ML estimates:

ML-r2SCAN+rVV10 with HSE06 band edges gives 1L MoSSe (Se side down) contacted by Pb (100) (remark: this method failed a lab check) an electron barrier of 0.64 eV.
ML-r2SCAN with HSE06's shift predicts that amorphous Ge$_{39}$Si$_{16}$Sb$_{18}$Te$_{27}$ (at.%) (remark: a learned potential made the glass; this method failed a lab check) has an estimated Tauc gap of 0.42 eV.
ML-HSE06+SOC predicts that the InAs/GaAs$_{0.8125}$P$_{0.1875}$ heterojunction, strained to InAs (001) (remark: this method failed a lab check) has an electron barrier from the first layer into the second of 0.27 eV.
ML-r2SCAN gives the (112) surface of Mo2Tc (P42/mmc) a work function of 4.28 eV.